# Values estimated by a neural network for real and hypothetical materials (not calculations)

MgCdO2 [Cm], carbon-for-oxygen substitution, defect formation energy minimized over growth conditions
functional: ML-r²SCAN with HSE06 band edges
remark: further charges may be stable
formation energy with Fermi level in mid gap: 4.82 eV

Al0.3125Ga0.6875As0.0625P0.9375/In0.125Al0.3125Ga0.5625As0.625P0.375 heterojunction (substrate: GaAs(001))
functional: ML-HSE06 + spin-orbit coupling
remark: this method failed a lab check
hole barrier from the first layer into the second: -0.14 eV